amorphous SiO2/HfO2 with a mixed-oxide dipole layer (50% Li, 50% Mg, 3.6×10¹⁴ cations/cm²) by ML-r2SCAN (remark: a learned potential made the glass; this method failed a lab check; the HfO2 is largely crystalline) → threshold-voltage change (ΔV_TH) -0.658 V
amorphous Al61Sr20Hf19 oxynitride with 46% N by ML-r²SCAN+rVV10 (remark: a learned potential made the glass) → volumetric mass density 4.86 g/cc
orthorhombic Rb2AgSb (rubidium silver antimonide) [Cmcm, no. 63], Sb-on-Ag antisite by ML-r²SCAN+rVV10 with HSE06 band edges (remark: further charges may be stable) → (0/1+) defect level above the top of the valence band 0.50 eV
triclinic Ca16AuTi15O48 (calcium gold titanium oxide) [P-1, no. 2] by ML-r2SCAN → m_e* 2.72 m0
R-3m Ca2AsI(0001) covered by P6_3mc InN(11-20) by ML-r²SCAN+rVV10 with HSE06 band edges → valence-band offset (InN minus Ca2AsI) -0.51 eV
P-4m2 AlInAs2(100) [zincblende (110)]/R-3c NdAlO3(10-14) by ML-r²SCAN+rVV10 (remark: this method failed a lab check) → work of separation per unit area 1.51 J/m^2
cubic Zr4MnRuO (zirconium manganese ruthenium oxide) [F-43m, no. 216] by ML-r2SCAN → G 73 GPa
triclinic C14H21NO2S [P1, no. 1] by ML-PBEsol+U (remark: without LO-TO splitting) → ω_max(Γ) 3036 cm-1
AlGaN (25% Al)/MgZnO (12.5% Mg) heterojunction grown on GaN(0001) by ML-HSE06 with spin–orbit coupling (remark: this method failed a lab check) → conduction-band offset (Mg0.125Zn0.875O minus Al0.25Ga0.75N) -0.51 eV
rhombohedral Gd4IrTe3 (gadolinium iridium telluride) [R-3m, no. 166], (10-17) facet by ML-r²SCAN+rVV10 → E_vac − E_F 3.35 eV
rhombohedral Lu6MoO12 (lutetium molybdenum oxide) [R-3, no. 148] by ML-r2SCAN → high-frequency dielectric constant 4.69
amorphous Ba63Zn19Ta18 oxide by ML-r²SCAN+rVV10 (remark: a learned potential made the glass) → Young's modulus 47.9 GPa
monolayer WSSe (S side down) on PdBi2 by ML-r²SCAN+rVV10 → W_ad (unrelaxed) 0.35 J/m^2
Cmc2_1 Ag2GeS3(100) covered by F-43m HfPdSn(100) by ML-r²SCAN+rVV10 with HSE06 band edges → valence-band offset (HfPdSn minus Ag2GeS3) 0.85 eV
monoclinic Sc6C2PS3 [C2/m, no. 12] by ML-r2SCAN → ΔH_f -1.69 eV/atom
a-W41Hf40Fe19 by ML-r2SCAN (remark: a learned potential made the glass) → volumetric mass density 15.11 g/cc